Estimated by a model fitted to DFT

| formula | space group | system | theory | result |
|---|---|---|---|---|
| hexagonal germania | - | Hf replacing Ge paired with vanadium in an interstitial position | ML-predicted DFT-HSE06 | pair binding energy (isolated defects minus complex) for Hf_{Ge}× + vanadium_{i}× → (Hf_{Ge}–vanadium_{i})× 0.52 eV |
| sapphire (Al2O3) | - | Cu interstitial adjacent to one C atom in place of a host O atom | ML-HSE06 | equilibrium binding energy at the valence band's top -4.95 eV |
| hexagonal BN | - | 1NN complex of Mn at an interstitial site with the Nb_B substitutional defect | ML-HSE06 | energy lowering upon pairing, Nb_B(+2) + Mn_i(+2) → Nb_B–Mn_i(+4) -1.84 eV |
| alpha-Ge | - | N at a Ge site next to substitutional P on the Ge sublattice | surrogate HSE06 | binding energy evaluated at the valence band's top 0.42 eV |
| polar orthorhombic HfO2 | - | Cu at a Hf site paired with a La_Hf substitution | estimated HSE06 | complex binding energy for total charge 0 1.35 eV |
| wurtzite GaN | - | single Hf atom replacing Ga with a single C atom replacing N as its nearest neighbour | ML-predicted HSE06 | defect-pair binding energy for C_N(-1) + Hf_Ga(+1) → C_N–Hf_Ga(0) 0.5 eV |
| β-Ga2O3 | - | C replacing an O atom paired with Na in place of one Ga atom | estimated HSE06 | binding energy with the Fermi level at the conduction band's bottom -1.26 eV |
| HfZrO4 | Pc | complex of substitutional Be on the Hf sublattice and Ta replacing a Zr atom, an ordered alloy | estimated HSE06 | binding energy evaluated at the conduction band's bottom -0.51 eV |
| wurtzite AlN | P63mc | nearest-neighbour pair of Sc on the Al sublattice and the As_N substitutional defect | ML-HSE06 | binding energy of the pair in charge state 0 -0.05 eV |
| zinc-blende GaAs | F-43m | Ba on Ga's site next to Be on Ga's site | ML-HSE06 | binding energy in the neutral charge state 0.91 eV |
| α-quartz SiO2 | - | Sn_Si substitutional defect and a single Zn atom replacing Si side by side | ML-predicted HSE06 | binding energy of the +1 complex 0.35 eV |
| diamond cubic Si | - | interstitial chromium atom next to an interstitial vanadium atom | ML-DFT-HSE06 | pairing energy for Cr(i)^+ + vanadium(i)^+ → (Cr(i)-vanadium(i))^2+ (positive means attraction) 0.33 eV |